Surrogate-model predictions

Q: What does surrogate r²SCAN+rVV10 give for tantalum(110)/tungsten dioxide (111) (remark: this method has passed no lab check, and failed one on pairs that react)?
A: The ideal work of separation (W_sep) is 3.4 J m-2.

Q: What does surrogate r²SCAN+rVV10 give for gallium(010)/tantalum(V) nitride (110) (remark: this method failed its lab check)?
A: The ideal work of separation (W_sep) is 1.2 J m-2.

Q: What does surrogate r²SCAN+rVV10 give for Cmcm ZrSi2(021) on P4/mbm YB4(100)?
A: The separation work is 2 J m-2.

Task: estimate the surrogate r²SCAN+rVV10 result for dysprosium dihydride (111) on a Mg3Nb6O11(10-10) substrate (remark: this method failed a lab check: work of separation).
Answer: separation work 2.2 J m-2

Q: What does surrogate r²SCAN+rVV10 give for HoHg(110) on a nickel(100) substrate?
A: The separation work is 3.3 J m-2.

Task: estimate the surrogate r²SCAN+rVV10 result for Fe(110) on SiC(110) (zinc blende structure) (remark: this method failed its lab check).
Answer: ideal work of separation (W_sep) 3.9 J m-2

Q: What does surrogate r²SCAN+rVV10 give for thorium mononitride (111) on a tin(101) substrate?
A: The separation work is 2.7 J m-2.

Q: What does surrogate r²SCAN+rVV10 give for niobium(110) on a LaCuO2(01-12) substrate (remark: this method failed a lab check: work of separation)?
A: The separation work is 2.2 J m-2.